Q: What does ML-r2SCAN give for the (0001) facet of V5P3N (P63/mcm, No. 193)?
A: The WF is 3.77 eV.

Q: What does ML-HSE06 give for MnGa2TeO6 (R3)?
A: The electronic dielectric constant is 4.40.

Task: estimate the ML-DD-RSH-CAM result for Li substituting for Ba in dolomite-type BaSnB2O6 (remark: further charges may be stable).
Answer: (0/-) acceptor level above the valence band 2.34 eV

Q: What does ML-r2SCAN give for the (100) surface of AgZrSbSe4 (P4122)?
A: The ionization energy is 5.37 eV.